Surrogate-model predictions

| crystal | method | remark | separation work [J/m²] |
|---|---|---|---|
| HoRh (100) on top of Ti$_{5}$Se$_{4}$ (110) | ML-predicted r2SCAN+rVV10 | - | 2.4 |
| ThTe (110) on top of Cu (111) | ML-predicted r2SCAN+rVV10 | - | 2.2 |
| Cmcm YGe3(001) on Fd-3m NdMg2(111) | ML-predicted r2SCAN+rVV10 | - | 2.1 |
| MoSe$_{2}$ (0001) on top of Ge (111) | ML-predicted r2SCAN+rVV10 | - | 0.5 |
| Ag$_{2}$ZnSnS$_{4}$ (001) on top of CaCN$_{2}$ (01$\bar{1}$2) | ML-predicted r2SCAN+rVV10 | - | 0.5 |
| Cmcm BaZnOS(110) on P63mc InN(10-10) | ML-predicted r2SCAN+rVV10 | - | 1.6 |
| InGaO$_{3}$ (11$\bar{2}$0) on top of SrHfO$_{3}$ (010) | ML-predicted r2SCAN+rVV10 | - | 2.1 |
| LuPd (111) on top of NaInSe$_{2}$ (01$\bar{1}$2) | ML-predicted r2SCAN+rVV10 | this method failed a lab check: work of separation | 2.2 |
| Pm-3m NdZn(110) on Fm-3m Au(110) | ML-predicted r2SCAN+rVV10 | - | 3 |
| ZrSiS (001) on top of SrCl$_{2}$ (111) | ML-predicted r2SCAN+rVV10 | this method failed a lab check: work of separation | 0.2 |
| In (001) on top of Ba$_{2}$PCl (0001) | ML-predicted r2SCAN+rVV10 | this method failed a lab check: work of separation | 0.4 |
| Pmmn Cu3Al(001) on I-42m Cu2ZnGeS4(001) | ML-predicted r2SCAN+rVV10 | this method failed a lab check: work of separation | 1.1 |